Machine-learning estimates, not calculations

Task: estimate the surrogate r2SCAN+rVV10 result for HfIr3(110) grown on NbP(001).
Answer: work of separation W_sep 5.24 J/m2

Task: estimate the surrogate r2SCAN+rVV10 result for HfH2(101) grown on NbPd3(001).
Answer: work of separation W_sep 3.31 J/m2

Q: What does surrogate r2SCAN+rVV10 give for WSi2(110) grown on Si(110) (remark: this method failed a lab check: work of separation)?
A: The work of separation W_sep is 2.78 J/m2.

Q: What does surrogate r2SCAN+rVV10 give for P63/mmc Hf2S(0001) on I4/mmm NbPd3(112)?
A: The work of separation W_sep is 4.28 J/m2.

Task: estimate the surrogate r2SCAN+rVV10 result for Pm-3m LiTl(100) on Immm Na2PtO2(001) (remark: this method failed a lab check: work of separation).
Answer: work of separation W_sep 1 J/m2

Task: estimate the surrogate r2SCAN+rVV10 result for HfGe2(010) grown on ThRh3(110).
Answer: work of separation W_sep 4.17 J/m2

Q: What does surrogate r2SCAN+rVV10 give for Pm-3m Cu3Au(100) on I-42d CuGaS2(101) (remark: this method failed a lab check: work of separation)?
A: The work of separation W_sep is 1.66 J/m2.

Task: estimate the surrogate r2SCAN+rVV10 result for Y2BiO2(103) grown on V3B2(100).
Answer: work of separation W_sep 2.29 J/m2